Estimates, from a fitted model

ML-estimated band-gap energy [electron volts]
Cl<sub>2</sub>O<sub>5</sub> is 4.46
ZrS<sub>1.8</sub>O<sub>0.2</sub> is 1.90
CoSr2SeO6 is 3.03
Sn<sub>0.25</sub>Co<sub>0.75</sub>O (P4/nmm) is 1.54
ZnLi<sub>2</sub>O<sub>2</sub> is 4.63
Ga<sub>0.79</sub>As<sub>1.21</sub>Te<sub>0.3</sub> is 0.97
Cd<sub>4</sub>Sb<sub>2</sub>Br<sub>2.4</sub>I<sub>0.6</sub> is 1.87
Cs<sub>2</sub>La<sub>2</sub>Sb<sub>2</sub>Se<sub>9</sub> is 1.62
ZnMoN<sub>2</sub> is 1.22
Gd<sub>2</sub>Tm<sub>3</sub>H<sub>15</sub> is 2.37
Al<sub>2</sub>CuGeAgSe<sub>6</sub> (Cc) is 1.93
AgAl0.03Ga0.97O2 is 2.56
Ba<sub>0.3</sub>Sr<sub>2.7</sub>SO<sub>6</sub> is 5.65
Li<sub>0.9</sub>H<sub>0.1</sub>InS<sub>2</sub> is 3.39
Cs2HfAg2S4 is 2.93
Ag<sub>2</sub>BeSiTe<sub>4</sub> (I-4) is 1.84
CdS<sub>3.88</sub>Se<sub>0.12</sub>Yb<sub>2</sub> is 2.43
BiCoTe<sub>3</sub> is 0.11
N<sub>2</sub>H<sub>8</sub>Cu<sub>0.4</sub>Cd<sub>0.6</sub>Cl<sub>2</sub>Br<sub>2</sub> is 2.86
Hg<sub>3</sub>(AsS<sub>4</sub>)<sub>2</sub> (P-4n2) is 2.17
GaTe0.38Se0.62 is 1.77
Ge<sub>0.6</sub>Si<sub>0.4</sub>O<sub>2</sub> is 6.32
In<sub>2</sub>CrO<sub>6</sub> is 2.18
RbYO<sub>2</sub> is 5.58
Ag2CdGeS0.3Se3.7 is 1.55
ZrS<sub>0.6</sub>Se<sub>1.4</sub> is 1.24
KInSnS<sub>0.3</sub>Se<sub>3.7</sub> is 2.02
Zn<sub>0.94</sub>S<sub>0.85</sub>Ga<sub>0.06</sub>P<sub>0.15</sub> is 2.77
AsAuO<sub>4</sub> is 2.69
Cs<sub>0.2</sub>Rb<sub>0.8</sub>Cd<sub>4</sub>Ga<sub>5</sub>S<sub>12</sub> is 2.99
BaY2Co0.03Ni0.97O5 is 2.23
Li<sub>2</sub>Ru<sub>0.94</sub>Nb<sub>0.06</sub>F<sub>6</sub> is 2.50